Machine-learning estimates, not calculations

1. Pnma SrZnO2 (101) on Cmcm BaZnOS (110): ML-predicted r2SCAN+rVV10 work of separation 1.36 J/m²
2. R-3c Ti2O3 (0001) on P63/mmc ZrNi3 (0001): ML-predicted r2SCAN+rVV10 work of separation 2.78 J/m²